Estimated by a model fitted to DFT

formula & method & work of separation [J/m²] \\
\hline
P42/mnm MgF2(101) on P21 Te2O5(10-1) & estimated r2SCAN+rVV10 & 1.1 \\
P6/mmm HfB2(11-20) on Pm-3m CuAu3(100) & estimated r2SCAN+rVV10 & 3.6 \\